Estimated by a model fitted to DFT

With estimated r2SCAN+rVV10, we obtain for P6/mmm HfB2(10-11) on Pm-3m TbMg(110) a work of separation (WoS) of 2.69 J/m^2.
Calculations on Fm-3m RbBr(100) on P-3m1 ZrSe2(0001) with estimated r2SCAN+rVV10 yield a work of separation (WoS) of 0.21 J/m^2.
Calculations on LiTl (100) on a Pt₂Ge (101̄0) substrate with estimated r2SCAN+rVV10 yield a work of separation (WoS) of 2.27 J/m^2.
With estimated r2SCAN+rVV10, we obtain for YIr₂ (100) on a t-ZrO₂ (001) substrate (remark: this method failed a lab check: work of separation) a work of separation (WoS) of 2.22 J/m^2.
Calculations on Ti₅Al₂C₃ (0001) on a hexagonal YSi₂ (101̄1) substrate with estimated r2SCAN+rVV10 yield a work of separation (WoS) of 3.48 J/m^2.
Calculations on LaTe (100) on an IrGe₄ (101̄1) substrate with estimated r2SCAN+rVV10 yield a work of separation (WoS) of 1.63 J/m^2.
With estimated r2SCAN+rVV10, we obtain for Cu(001) on HfGeO4(001) (scheelite structure) (remark: this method failed a lab check: a work of adhesion's change between two substrates) an interfacial cleavage energy of 1.05 J/m^2.
Calculations on P4/mmm FeNi(001) on Pm-3m Ti3AlC(100) with estimated r2SCAN+rVV10 yield a work of separation (WoS) of 3.77 J/m^2.
With estimated r2SCAN+rVV10, we obtain for cubic NbN (100) on a V₃Si (100) substrate a work of separation (WoS) of 3.09 J/m^2.
With estimated r2SCAN+rVV10, we obtain for Pm-3m ScPt(110) on P21/c Pb2O3(100) (remark: this method failed a lab check: work of separation) a work of separation (WoS) of 2.72 J/m^2.
Calculations on OsP₂ (101) on a LaYO₃ (100) substrate with estimated r2SCAN+rVV10 yield a work of separation (WoS) of 1.51 J/m^2.
Calculations on a film of Re (0001) on Sn-ended Ti₂SnC (0001) with estimated r2SCAN+rVV10 (remark: this method has passed no lab check, and failed one on pairs that react) yield an interfacial cleavage energy of 3.36 J/m^2.
With estimated r2SCAN+rVV10, we obtain for NiSi₂ (111) on an InBi (001) substrate a work of separation (WoS) of 0.7 J/m^2.
With estimated r2SCAN+rVV10, we obtain for CoSi (110) on a CuGaTe₂ (110) substrate (remark: this method failed a lab check: work of separation) a work of separation (WoS) of 1.16 J/m^2.
Calculations on Pd (110) on a RbYS₂ (0001) substrate with estimated r2SCAN+rVV10 (remark: this method failed a lab check: work of separation) yield a work of separation (WoS) of 0.38 J/m^2.
Calculations on ThIr₅ (0001) on a CdBr₂ (0001) substrate with estimated r2SCAN+rVV10 (remark: this method failed a lab check: work of separation) yield a work of separation (WoS) of 0.6 J/m^2.
Calculations on a film of TiN (001) on K-ended KMgF₃ (001) with estimated r2SCAN+rVV10 (remark: this method failed a lab check: a work of adhesion's change between two substrates) yield an interfacial cleavage energy of 0.35 J/m^2.
Calculations on tetragonal MoO₂ (100) on a Si₂CN₄ (100) substrate with estimated r2SCAN+rVV10 (remark: this method failed a lab check: work of separation) yield a work of separation (WoS) of 1.08 J/m^2.
Calculations on TiSi₂ (010) (Cmcm) on a SrSi₆N₈ (010) substrate with estimated r2SCAN+rVV10 (remark: this method failed a lab check: work of separation) yield a work of separation (WoS) of 2.46 J/m^2.
Calculations on Nb₄N₅ (001) on a MgWO₄ (010) substrate with estimated r2SCAN+rVV10 (remark: this method failed a lab check: work of separation) yield a work of separation (WoS) of 1.25 J/m^2.
Calculations on BaS (100) on a rhombohedral MoS₂ (0001) substrate with estimated r2SCAN+rVV10 yield a work of separation (WoS) of 0.36 J/m^2.
Calculations on SrCaGe (001) on a Nb₂O₅ (100) substrate with estimated r2SCAN+rVV10 yield a work of separation (WoS) of 1.13 J/m^2.
With estimated r2SCAN+rVV10, we obtain for Ta₃B₂ (100) on a hexagonal Co (0001) substrate a work of separation (WoS) of 4.66 J/m^2.
Calculations on CaF₂ (110) on a Ba₂NF (011̄2) substrate with estimated r2SCAN+rVV10 yield a work of separation (WoS) of 0.47 J/m^2.